Surrogate-model predictions for known or invented materials (not first-principles results):

ML-r²SCAN+rVV10 with HSE06 band edges gives P6/mmm YSi2(11-20) on P-4m2 Ga2AsP(001) [zincblende (100)] (remark: this method failed a lab check) a barrier height ΦBn of 1.18 eV.